ML-r2SCAN+rVV10 with HSE06 band edges predicts that cubic AgCl(100) on hexagonal CuI(0001)A has a barrier height for holes going from AgCl to CuI of -1.01 eV.
ML-r²SCAN predicts that a Nb$_4$N$_5$ contact to Ge(110) has an interfacial energy σ of 1.70 J m⁻².
ML-r²SCAN predicts that CaY in contact with a-Al$_2$O$_3$ (remark: a learned potential made the glass) has an unrelaxed interfacial separation energy per unit area of 3.30 J m⁻².
ML-HSE predicts that ScN2 (P-1) has a ΔE$_f$ of -0.94 eV atom⁻¹.